Estimated by a model fitted to DFT

VIr3(110)/Cu2GeSe3(010) interface; ML-estimated r²SCAN+rVV10 (remark: this method failed a lab check: work of separation); work of separation 3.2 J/m²
YNi2(111)/La2GeI2(0001) interface; ML-estimated r²SCAN+rVV10 (remark: this method failed a lab check: work of separation); work of separation 1 J/m²
Cmcm TiSi2(021) on Fm-3m PtIn2(111); ML-estimated r²SCAN+rVV10; work of separation 1.8 J/m²
MgAg(111)/Co2FeAl(110) interface; ML-estimated r²SCAN+rVV10; work of separation 2.6 J/m²